formula  symmetry  system  functional  remark  charge-state transition level (0/+1) under the CBM [eV]
CdZn4Se5  R3m  Fe on Zn's site  ML-HSE06  further charges may be stable  1.53
HfS3  P2_1/m  F on the S site  ML-r²SCAN+rVV10 with HSE06 band edges  further charges may be stable  0.09
CsSbSe2  Pbca  F on the Se site  ML-HSE06  further charges may be stable  0.74
InBe15Se3S13  R-3  native S interstitial  ML-r²SCAN with HSE06 band edges  further charges may be stable  1.47
Al3LiNa2O6  I4/mmm  Si on the O site  ML-DD-RSH-CAM  further charges may be stable  3.24
In2BaSe4  Fddd  Sn on the In site  ML-HSE06  further charges may be stable  0.67
AgBi3O10V2  P1  native Ag interstitial  ML-r²SCAN with HSE06 band edges  further charges may be stable  0.87
V2HfMg2O6  Pnma  native O interstitial  ML-r²SCAN with HSE06 band edges  further charges may be stable  3.08
Nb3N5  Cmcm  native N interstitial  ML-HSE06  further charges may be stable  0.77
RbCs2BP2  P1  native P interstitial  ML-r²SCAN with HSE06 band edges  further charges may be stable  1.97
Nb4CsBr11  Pmma  H interstitial defect  ML-r²SCAN+rVV10 with HSE06 band edges  further charges may be stable  0.81
BeSiAs2  I-42d  interstitial As  ML-r²SCAN with HSE06 band edges  further charges may be stable  0.95